Properties predicted by machine learning for known or invented materials (not first-principles results).

Compound, Symmetry, Theory, Remark, Formation energy [eV/atom]
amorphous Ge4Te91Se5, -, ML-r²SCAN+rVV10, a learned potential made the glass, 0.1
Ti₃O(PO₄)₃, P2₁/m, ML-r²SCAN+U, -, -2.9